ZrBi on top of ZnTe (001); ML-r²SCAN; interface energy E$_{int}$ 0.31 J m⁻²
Sc$_{6}$Ta$_{3}$C$_{6}$S$_{2}$Cl [P-3m1]; ML-r²SCAN; shear modulus 120 GPa
CaSc$_{7}$Mo$_{8}$Ru$_{16}$ [P-6m2]; ML-r²SCAN; estimated energy gap 0.00 eV
monolayer MoTe2 on Pt(110); ML-r2SCAN+rVV10; unrelaxed work of separation W$_{sep}$ 1.77 J m⁻²
interface of In$_{0.3125}$Ga$_{0.6875}$As$_{0.1875}$P$_{0.8125}$ with AlGaAs (56.25% Al), coherently strained to (001)-oriented GaAs; ML-HSE06+SOC (remark: this method failed a lab check); E$_{c}$(second layer) - E$_{c}$(first layer) 0.18 eV
Mg2In5Ga [Cmcm], neutral Ga vacancy, Ga-rich; ML-r²SCAN; formation energy 0.20 eV
Cu2Al2Te3S [C2], C on Cu's site; ML-r2SCAN+rVV10 with HSE06 band edges (remark: further charges may be stable); trap level E$_{t}$ − E$_{v}$ (0/+1) 0.50 eV
Zn7Be8ReS16 [P1]; ML-r²SCAN; electron band mass 6.6 m_e
bilayer SnPHO3; ML-r2SCAN+rVV10 (remark: this method failed a lab check); work of adhesion 0.320 J m⁻²
rhombohedral BaSnF6 (01-12) grown on cubic TiC (100); ML-r2SCAN+rVV10 (remark: this method failed a lab check); interfacial work of separation 0.58 J m⁻²
BiPt electrode on a-SiO$_{2}$; ML-r²SCAN (remark: a learned potential made the glass; this method failed a lab check); effective metal work function 3.86 eV
Rb$_{3}$OF [Pm-3m]; ML-r²SCAN; bulk modulus K 26.9 GPa